CsLiUGaP2S9 (P21/c), Fe on U's site, in the growth that favours it most; ML-r2SCAN+rVV10 with HSE06 band edges (remark: further charges may be stable); formation energy with the Fermi level at midgap 0.93 eV